- LaS(100) (Fm-3m)/WS2(0001) (P6_3/mmc) interface: ML-r²SCAN+rVV10 (remark: this method failed a lab check) work of separation 0.84 J/m²
- Ta3W12MoN24 in Cm, #8: ML-r2SCAN meta-GGA bulk modulus 284 GPa
- (211) Ta6PtGa surface in Pm-3, #200: ML-r2SCAN meta-GGA work function 4.09 eV
- CaLa3Hf3P3Pd3 in P2/m, #10: ML-r2SCAN meta-GGA formation energy -1.10 eV/atom
- (10-10) Fe3GaMg2 surface in P-6m2, #187: ML-RPBE adsorption energy of H by RPBE -0.48 eV
- monolayer HfSe2 on Y(10-10): ML-r²SCAN+rVV10 unrelaxed work of separation 2.08 J/m²
- Sr2CaGa2 in R-3m, #166: ML-r2SCAN meta-GGA bulk modulus 24.4 GPa
- (0001) CsAlSi3O8 surface in P-3, #147: ML-r2SCAN meta-GGA ionization potential 5.22 eV
- Ga3P4 in P1: ML-r²SCAN+rVV10 shear modulus 45.8 GPa
- Nb(110)/Bi2Se3 monolayer junction: ML-r²SCAN+rVV10 unrelaxed work of separation 5.31 J/m²
- interface between NiTl and a-SiO2: ML-r2SCAN meta-GGA (remark: a learned potential made the glass; this method failed a lab check) effective work function 3.77 eV
- (010) Sr2LaYPd4 surface in P2/c, #13: an ML model of the study of adsorption in HSE06+D4 (starting from r²SCAN's structures) adsorption energy of CO by HSE06+D4 -1.29 eV
- amorphous Ba0.8In0.2O2 on 4H-SiC: ML-r²SCAN with hybrid band edges (remark: a learned potential made the glass; this method failed a lab check) electron barrier -0.28 eV
- Y3Sc7O14 in Amm2, #38: ML-r²SCAN+rVV10 bulk modulus 175 GPa
- Ag2AsS3 in Imm2, #44, neutral Ag vacancy, under silver-rich conditions: ML-r2SCAN meta-GGA formation energy 0.62 eV
- Ni3(PO4)2 in Cmce, #64: ML-r²SCAN+U electron effective mass 12.1 m_e
- MnAlRhAu in Fm-3m, #225: ML-DFT (PBEsol) bulk modulus 172 GPa
- (111) Ac2N3Ge4 surface in Cmce, #64: ML-r2SCAN meta-GGA work function 3.23 eV
- Sr3In2Al2 in C2/m, #12, neutral Sr vacancy, under strontium-rich conditions: ML-r2SCAN meta-GGA formation energy 2.08 eV
- (100) YInN2 surface in Pna2_1, #33: ML-r2SCAN meta-GGA ionization potential 3.82 eV
- HgF2(110) (Fm-3m)/CaO(100) (Fm-3m) heterostructure: ML-r²SCAN+rVV10 with HSE06 band edges valence offset (film less substrate) -1.38 eV
- TiNi2Ga in contact with Si(100), with Cl segregated at the interface: ML-r2SCAN meta-GGA interface energy 0.39 J/m²
- Sc2Ga2C5 in P31m, #157, Sc diffusion via vacancies, path: the easiest: ML-r²SCAN on a learned potential's paths migration barrier 1.96 eV
- Zr2Si in contact with β-Ga2O3(-201): ML-r2SCAN meta-GGA interface energy -3.48 J/m²